| Formula | Space group | Method | Modulus of elasticity in shear [GPa] |
|---|---|---|---|
| Ti2Ta4IrCr11 | #156 | ML-r2SCAN meta-GGA | 98 |
| Be5Fe7CoSnIr3 | #156 | ML-r2SCAN meta-GGA | 84 |